Ti18In6GaN10 in P-3m1; ML-DFT (r2SCAN); G-modulus 107 GPa
Rb2VZnN in P4/mmm; ML-DFT (r2SCAN); E_form -0.17 eV/atom
Bi2Te2S in R-3m; ML-r2SCAN+rVV10; hole mass 0.290 m_0
film of PdS (001) (P4_2/m) on GaAs (100) (F-43m), lattice match 2; ML-r2SCAN+rVV10 with HSE06 band edges; valence band offset ΔEv (positive if lower in GaAs) -0.71 eV
Ag4Bi4(TeO4)(SeO4)7 in Cm, carriers: electrons; ML-HSE06 with spin-orbit coupling where it matters, over all directions; electron effective mass m* 1.12 m_0
Hf3Mg8Sc4Bi3Te3Ir6 in Amm2; ML-DFT (r2SCAN); G-modulus 42.2 GPa
ZrCr2–Ge (111) interface; ML-r2SCAN with HSE06 band edges (remark: this method failed a lab check); Schottky barrier height for electrons 0.45 eV
La2SbO5 in P2_1/c, Sb vacancy hopping, ion charge: 2, path: the easiest; ML-HSE06 on a learned potential's paths; migration energy barrier 1.77 eV
Ba2YNO6 in Fm-3m, (110) surface plane, from the bulk band edges; ML-DFT (r2SCAN); valence band maximum below the vacuum level 5.74 eV
SrCa2Ge3O9 in C2/m; ML-DFT (r2SCAN); electron effective mass m* 0.43 m_0
MgAl2GeP4 in I-4; ML-DFT (r2SCAN); hole mass 0.62 m_0
β-Ga2O3/β-(AlxGa1−x)2O3 (x = 0.625) heterojunction, pseudomorphic on β-Al0.5Ga1.5O3(010); an ML model of a dielectric-dependent hybrid with spin–orbit coupling (remark: this method failed a lab check); conduction band offset ΔEc (positive if lower in β-Ga2O3) 1.33 eV
RbTiTe2 in R-3m; ML-DFT (r2SCAN); predicted band-gap energy 0.06 eV
TaSc electrode on HfO2, interfacial oxygen 2 nm⁻²; ML-DFT (r2SCAN) (remark: a learned potential made the glass; this method failed a lab check); effective metal work function 3.45 eV
Si1−xGex (x = 0.46875)/Si1−xGex (x = 0.90625) heterojunction, pseudomorphic on Ge(001); ML-HSE06 with spin–orbit coupling (remark: this method failed a lab check); valence band offset ΔEv (positive if lower in Si0.09375Ge0.90625) -0.25 eV
In4Sn3O12 (001) (P-1) covered by MoC (10-11) (P-6m2), lattice match 2; ML-r2SCAN+rVV10 with HSE06 band edges (remark: this method failed a lab check); Schottky barrier height for electrons -0.52 eV
TiNbSb in I4/mmm; ML-DFT-LDA; predicted band-gap energy 0.00 eV
glassy ZnO-SiO2-MgO (18 mol% SiO2 and 15 mol% MgO, balance ZnO); ML-DFT (r2SCAN) (remark: a learned potential made the glass); low-frequency dielectric constant 10.3
Sb in R-3m, dilute Pd solute; ML-r2SCAN+rVV10; solution enthalpy referenced to the pure solute element 0.13 eV
YMg8Ge5N13 in Cmc2_1; ML-DFT (PBEsol); predicted band-gap energy 2.10 eV
Al3Sc (111)/Sr-terminated SrHfO3 (010) (orthorhombic perovskite structure) stack; ML-r2SCAN+rVV10 with HSE06 band edges; Schottky barrier height for electrons 1.60 eV
InxGa1−xAs (x = 0.3125)/InxAl1−xAs (x = 0.5625) heterojunction, pseudomorphic on InP(110); ML-HSE06 with spin–orbit coupling (remark: this method failed a lab check); conduction band offset ΔEc (positive if lower in In0.3125Ga0.6875As) 0.49 eV
Na2Hf3O6(O2) in P21/m; ML-hybrid DFT (HSE06); total (electronic + ionic) dielectric constant 12.3
1L-BiOI/VTe2 interface; ML-r2SCAN+rVV10 with HSE06 band edges (remark: this method failed a lab check); Schottky barrier height for electrons 0.05 eV
amorphous Ge22S72Te6; an ML model of a learned potential; mass density 2.56 g/cm³
RuAl (110)/PbWO4 (101) (scheelite structure) stack; ML-r2SCAN+rVV10 with HSE06 band edges; Schottky barrier height for electrons 1.83 eV
Tb4RuH10 in Cmmm; ML-DFT (r2SCAN) (remark: 4f levels left out); predicted band-gap energy 0.00 eV
Ga2SbP in P-4m2, Ga migration by the interstitial mechanism, charge: 3, path: the easiest; ML-HSE06 on a learned potential's paths; migration energy barrier 0.56 eV
Ta3NbSi2C6 in Pmm2, (111) surface plane; ML-DFT (r2SCAN); surface energy σ 2.16 J m-2
Mg2Cu3In in I4/mmm; ML-DFT (r2SCAN); predicted band-gap energy 0.00 eV
Y6Hf12Ga4N9 in P-1, (100) surface plane; ML-DFT (r2SCAN); WF 3.50 eV
RbDyS2 in R-3m; ML-DFT (r2SCAN); total (electronic + ionic) dielectric constant 11.3